Calculated results with some random noise added

approximate HSE06 hybrid DFT gives F on N's site next to P on N's site in wurtzite GaN (P63mc) a binding energy (F(N)^0 + P(N)^0 -> (F(N)–P(N))^0, > 0 is attractive) of 0.77 eV.